At the ML-DFT (r2SCAN) level, La5 Pd1 Zn4 in No. 123 shows a Poisson's ratio ν of 0.31. At the ML-r2SCAN+rVV10 and r2SCAN level, As1 Br1 Cd3 Se4 in No. 186 shows an absolute infrared intensity of the most intense band of 497 km/mol. At the ML-DFT (r2SCAN) level, In2 Sb1 Zr1 in No. 99 shows a R(633 nm) of 64 %. At the ML-DFT (r2SCAN) level, As2 Ca1 Hf1 Ir1 in No. 129 shows an interband contribution to ε2 at 0.75 eV of 19. At the ML-DFT (r2SCAN) level, Li10Zr8ScRh in Pmc21 shows a ρλ along the worst axis of 59 ×10⁻¹⁶ Ω m². At the ML-r2SCAN+rVV10 shifted to the HSE06 gap level, As1 Li8 Na2 P3 Zn1 in No. 15 shows a predicted offset of the absorption onset above the band gap of 0.44 eV. At the ML-DFT (r2SCAN) level, Rh8Au2Mn in C2/m shows an interband contribution to ε2 at 0.75 eV of 130. At the ML-r2SCAN+rVV10 level, the InGaSb₂(100) [zincblende (110)]/NaScO₂(10-14) interface shows a potential step due to the interface dipole of 1.4 eV.